Estimates, from a fitted model

For each compound: ML-estimated band gap [eV]; ML-estimated atomic volume [Å³ per atom]; ML-estimated ΔH_f [eV/atom]; ML-estimated highest phonon frequency [cm⁻¹]; ML-estimated rigidity modulus [GPa]
CsSn0.07Ge0.93Br3 = 2.36, 36, -1.28, 201, 7.7
Ge$_{0.9}$Sn$_{0.1}$Cr$_{2}$Te$_{4}$ = 0.36, 26, -0.32, 243, 24
LaNi$_{0.029}$H$_{2.871}$ = 1.66, 11.4, -0.61, 1527, 39
Gd$_{7}$O$_{12}$ [R$\bar{3}$] = 5.45, 15.2, -3.70, 598, 59
Ga2AsTe3 = 0.93, 29, -0.40, 245, 21
Dy$_{2}$K$_{3}$Br$_{2}$Cl$_{7}$ = 5.52, 30, -2.40, 267, 9
Hf$_{2}$TiSr$_{3}$O$_{9}$ [P$\bar{3}$m1] = 3.73, 13.0, -3.60, 815, 100
V$_{0.9}$Sn$_{0.1}$I$_{2}$ = 1.98, 33, -0.71, 244, 10
NaCdSb = 0.50, 27, -0.38, 163, 14
Li$_{0.9}$Ag$_{0.1}$TaO$_{3}$ = 3.86, 10.8, -2.85, 904, 80
Ba$_{2}$BN$_{2}$F = 3.53, 19.2, -1.95, 1777, 17
Ce3Si1.38Ge0.62S8Br = 2.65, 24, -1.75, 560, 25
SnAgGd$_{4}$PO$_{11}$ = 4.14, 13.4, -3.03, 905, 52
KSnAsS4 = 2.11, 27, -0.65, 400, 10
ZrRb$_{2}$Br$_{2}$F$_{4}$ = 4.77, 24, -3.07, 536, 12
Sr2MgS3 = 4.11, 24, -2.20, 308, 35
NaBSe$_{2}$ = 2.78, 23, -0.63, 837, 9
NaScTe$_{2}$S$_{6}$ [Pnma] = 1.75, 24, -0.76, 400, 14
CoCs$_{4}$O$_{3}$ = 1.86, 28, -1.36, 512, 9
Zn2AgBO4 [I-42m] = 2.63, 10.7, -1.75, 959, 45
Ba2CaSb2 [P-3m1] = 1.36, 40, -1.19, 160, 15
TlH2(IO3)3 = 3.76, 14.7, -0.55, 1463, 13
Ga$_{0.92}$Cd$_{0.1}$Sb$_{0.9}$Te$_{0.08}$ = 0.73, 29, -0.22, 235, 29
SrErCuO3 = 3.36, 15.6, -2.82, 647, 42
Cu6PBrO5 [F-43m] = 2.52, 13.2, -1.06, 872, 23
AgYSiTe4 = 1.09, 30, -0.68, 355, 16
PtBi8O8 = 1.09, 18.6, -1.02, 515, 29
FeSb$_{2}$Se$_{4}$ = 0.48, 25, -0.30, 247, 14
Na$_{0.03}$Ti$_{0.97}$O$_{2}$ = 3.25, 11.1, -3.26, 834, 80
Sr2Bi1.8Y0.2Se3O2 = 1.32, 24, -1.71, 524, 23
EuRbGeS$_{4}$ = 1.74, 26, -1.37, 423, 13
Ba2MgSb2 = 0.97, 37, -1.07, 221, 18